Surrogate-model predictions

We ran ML-estimated r²SCAN+rVV10 on a film of orthorhombic Ag<sub>3</sub>Sn (100) on trigonal Ta<sub>2</sub>C (10-10) and found that its W<sub>sep</sub> is 3.46 J/m2. When a film of tetragonal TiAlN<sub>2</sub> (001) [rock salt (100)] on loellingite FeAs<sub>2</sub> (101) is calculated with ML-estimated r²SCAN+rVV10 (remark: this method failed a lab check: work of separation), the W<sub>sep</sub> is 2.28 J/m2. When a film of orthorhombic CrB (111) on hexagonal Sc<sub>5</sub>Ge<sub>3</sub> (10-10) is calculated with ML-estimated r²SCAN+rVV10, the W<sub>sep</sub> is 3.54 J/m2. We ran ML-estimated r²SCAN+rVV10 on a film of hexagonal AuSn (0001) on cubic GaSb (111)B (remark: this method failed a lab check: work of separation) and found that its W<sub>sep</sub> is 1.77 J/m2. We ran ML-estimated r²SCAN+rVV10 on Ta (110)/Mo<sub>2</sub>N (100) (remark: this method has passed no lab check, and failed one on pairs that react) and found that its W<sub>sep</sub> is 4.45 J/m2. We ran ML-estimated r²SCAN+rVV10 on Ir(111) on CaMoO4(112) (scheelite structure) (remark: this method failed a lab check: a work of adhesion's change between two substrates) and found that its W<sub>sep</sub> is 0.88 J/m2.